Calculated results with some random noise added

According to approximate r2SCAN, migration of interstitial gallium in Al2O3 [C2/m] (θ-phase, charge +3) has an activation energy for migration (along [0 1 0]) of 0.33 eV. According to approximate HSE06, interstitial Na atoms in the +1 charge state in rutile SnO2 has a migration barrier (along [0 0 1]) of 0.37 eV.